Surrogate-model predictions

{"formula": "cubic diamond (C)", "case": "(Sc_{C} + N_{C}) complex", "xc": "estimated DFT-HSE06", "remark": "shallow levels aren't counted", "(-/0) thermodynamic transition level below the conduction band edge [eV]": 0.73}
{"formula": "m-ZrO2", "case": "(H_{i} + Be_{i}) complex", "xc": "ML-estimated DFT-HSE06", "remark": "shallow levels aren't counted", "(+/3+) thermodynamic transition level below the conduction band edge [eV]": 1.96}